compound, space group, theory, electron effective mass along c [mₑ]
Sr3Hf2SiO9, P-3m1, ML-r2SCAN, 0.81
BaLaAgS3, Pnma, ML-r2SCAN+rVV10, 1.46
C12H36Br2P4W, I-42m, ML-r2SCAN+rVV10, 5.7
LiCsO, I4/mmm, ML-r2SCAN, 0.50